Surrogate-model predictions

When the hexagonal Ho(10-10)/cubic Ir(111) interface is calculated with estimated r2SCAN+rVV10, the interfacial work of separation is 4.84 J m⁻².
When La(001) on top of TiN(110) is calculated with estimated r2SCAN+rVV10 (remark: this method has passed no lab check, and failed one on pairs that react), the interfacial work of separation is 2.78 J m⁻².
When the hexagonal Hf(10-10)/rhombohedral MgCN2(01-12) interface is calculated with estimated r2SCAN+rVV10 (remark: this method failed a lab check: work of separation), the interfacial work of separation is 1.79 J m⁻².
When I4/mmm TiGa3(112) on P63/mmc Ti2AlC(0001) is calculated with estimated r2SCAN+rVV10, the interfacial work of separation is 3.86 J m⁻².
When the tetragonal Nb3Si(100)/orthorhombic ZnGeN2(010) interface is calculated with estimated r2SCAN+rVV10 (remark: this method failed a lab check: work of separation), the interfacial work of separation is 3.14 J m⁻².
When the B27-TiB(001)/chalcopyrite AgAlTe2(110) interface is calculated with estimated r2SCAN+rVV10 (remark: this method failed a lab check: work of separation), the interfacial work of separation is 2.22 J m⁻².
We ran estimated r2SCAN+rVV10 on Pm-3m YPt3(100) on Fm-3m TiN(100) and found that its interfacial work of separation is 2.94 J m⁻².
We ran estimated r2SCAN+rVV10 on the bcc Nb(110)/cubic InP(111)B interface (remark: this method failed a lab check: work of separation) and found that its interfacial work of separation is 3.44 J m⁻².
When the cubic Fe(110)/tetragonal ZnGeAs2(110) interface is calculated with estimated r2SCAN+rVV10 (remark: this method failed a lab check: work of separation), the interfacial work of separation is 2.55 J m⁻².
When the trigonal Si3N4(10-10)/perovskite PrScO3(001) interface is calculated with estimated r2SCAN+rVV10, the interfacial work of separation is 3.03 J m⁻².
We ran estimated r2SCAN+rVV10 on the orthorhombic Cr3C2(101)/β′-NbRu(101) interface and found that its interfacial work of separation is 4.84 J m⁻².
When the tetragonal TaMoN(001)/cubic Ba3SnO(110) interface is calculated with estimated r2SCAN+rVV10, the interfacial work of separation is 0.69 J m⁻².
When the fcc Cu(111)/rhombohedral CaCO3(0001) interface is calculated with estimated r2SCAN+rVV10 (remark: this method failed a lab check: work of separation), the interfacial work of separation is 0.61 J m⁻².
When the tetragonal Y2BiO2(103)/orthorhombic ZrSi(111) interface is calculated with estimated r2SCAN+rVV10, the interfacial work of separation is 1.43 J m⁻².
We ran estimated r2SCAN+rVV10 on the tetragonal Hf2Ge(211)/cubic YH2(110) interface and found that its interfacial work of separation is 1.82 J m⁻².
When the cubic BaMoO3(100)/cubic Mo3Si(100) interface is calculated with estimated r2SCAN+rVV10, the interfacial work of separation is 2.9 J m⁻².
We ran estimated r2SCAN+rVV10 on Fm-3m Rh(110) on Fm-3m SrO(100) (remark: this method failed a lab check: work of separation) and found that its interfacial work of separation is 1.36 J m⁻².
We ran estimated r2SCAN+rVV10 on the fcc Al(110)/orthorhombic Sr2Ge(001) interface (remark: this method failed a lab check: work of separation) and found that its interfacial work of separation is 1.17 J m⁻².
When the B2 VTc(111)/orthorhombic AlO2H(100) interface is calculated with estimated r2SCAN+rVV10 (remark: this method failed a lab check: work of separation), the interfacial work of separation is 0.82 J m⁻².
When the hexagonal SrAgP(0001)/rhombohedral MgTiO3(0001) interface is calculated with estimated r2SCAN+rVV10, the interfacial work of separation is 1.52 J m⁻².
When the monoclinic TaAs2(20-1)/tetragonal HfSiS(001) interface is calculated with estimated r2SCAN+rVV10, the interfacial work of separation is 0.84 J m⁻².
We ran estimated r2SCAN+rVV10 on the tetragonal Ir3Si(101)/orthorhombic KO(111) interface (remark: this method failed a lab check: work of separation) and found that its interfacial work of separation is 0.67 J m⁻².
When the rhombohedral NiTiO3(0001)/zinc-blende ZnTe(111)A interface is calculated with estimated r2SCAN+rVV10, the interfacial work of separation is 1.1 J m⁻².
We ran estimated r2SCAN+rVV10 on Mo(110) on top of CoSi2(110) (remark: this method has passed no lab check, and failed one on pairs that react) and found that its interfacial work of separation is 4.4 J m⁻².